At the ML-r2SCAN and HSE06 level, quadruple perovskite SrCu₃Sn₄O₁₂ shows a static dielectric constant ε_0 of 13.4.
At the ML-r2SCANh level, BeAt2O6 (P21) shows a static dielectric constant ε_0 of 11.5.